Estimates, from a fitted model

# ML-estimated enthalpy of formation ΔH_f [eV/atom]
trigonal Fe1 H4 N1 S8 Se2 (space group P321, no. 150), -0.15
AlVO4 (space group Imma), -2.81
YGa1.1Ni3.9, -0.49
Br4 Dy3 O4 Yb1, -3.22
Cl16 Dy1 I4 Mn6 Na5, -1.67
F5 Ni1 Y1, -3.45
MgLi2F4, -3.52
Br1 Gd1 Te1, -1.82
Ni4 Se1, -0.12
ScI3, -1.40
AsN (space group P63/mmc), 0.21
V0.2Fe0.8O1.33, -1.85
LaRh, -0.71
NbAl0.99Cu1.01, -0.32
Ca1 S4 W1, -1.08
HoHg3 (space group P63/mmc), -0.44